Estimated by a model fitted to DFT

| formula | functional | remark | work of separation [J/m²] |
|---|---|---|---|
| Ibam Ti6Ge5(010) on Fm-3m ScN(100) | ML-predicted r2SCAN+rVV10 | this method failed a lab check: work of separation | 1.5 |
| Pmc2₁ ScAlN₂(010) [wurtzite (10-10)] on F-43m beryllium sulfide (100) | ML-predicted r2SCAN+rVV10 | - | 2.7 |
| P4/nmm praseodymium oxyiodide (001) on Pnma copper antimony disulfide (001) | ML-predicted r2SCAN+rVV10 | - | 0.2 |
| P-3m1 Ni₂In₃(10-10) on R-3m Ti₈C₅(0001) | ML-predicted r2SCAN+rVV10 | - | 3.8 |
| Fm-3m aluminum(111) on Pm-3m MgAg(100) | ML-predicted r2SCAN+rVV10 | - | 1.9 |
| P6₃mc gallium nitride (10-10) on R-3c rhodium trifluoride (01-12) | ML-predicted r2SCAN+rVV10 | - | 1.7 |
| Pm-3m Rb3AuO(110) on I41/a CaWO4(001) | ML-predicted r2SCAN+rVV10 | - | 0.4 |
| Im-3m molybdenum(110) on P6/mmm tantalum diboride (0001) | ML-predicted r2SCAN+rVV10 | - | 5.6 |
| Pm-3m potassium magnesium fluoride (100) on P-3m1 CaMg₂Sb₂(0001) | ML-predicted r2SCAN+rVV10 | - | 0.7 |
| Pnnm nickel diantimonide (010) on Cc dicopper tin trisulfide (010) | ML-predicted r2SCAN+rVV10 | this method failed a lab check: work of separation | 1.2 |
| Cmcm Pd₃S(110) on Pm-3m lanthanum tristannide (100) | ML-predicted r2SCAN+rVV10 | - | 2.8 |
| P6₃/mmc ruthenium(10-10) on Pnnm chromium tetraboride (100) | ML-predicted r2SCAN+rVV10 | - | 5.5 |